According to ML-r²SCAN with hybrid band edges, a-Mg2O3/ML MoS2 (remark: a learned potential made the glass; this method failed a lab check) has an electron barrier of 3.04 eV. At the ML-r2SCAN meta-GGA level, the (02-21) surface of TlBiMg2O6 [R3] shows an ionization energy of 6.26 eV. At the ML-HSE06 hybrid DFT level, LuNdRb2P4O14 [P21/c] shows an electronic permittivity of 2.57. At the ML-r2SCAN meta-GGA level, Al2CuIr2CoV2 [P-4m2] shows a plasma frequency of 2.49 eV. At the ML-r²SCAN+rVV10 with HSE06 band edges level, a Cs_i center in CsSbS2 [P-1] (in the growth that favours it most) (remark: further charges may be stable) shows a formation energy with Fermi level in mid gap of 2.00 eV. According to ML-DFT (PBEsol), the (10-13) surface of Co4VSc [P6/mmm] has a work function of 4.15 eV. At the ML-r2SCAN meta-GGA level, B16Co70Ti14 metallic glass (remark: a learned potential made the glass) shows a density of 7.77 g/cm³. At the ML-r2SCAN meta-GGA level, an isolated Cr impurity in Ir [Fm-3m] shows a heat of solution from its element of -0.88 eV.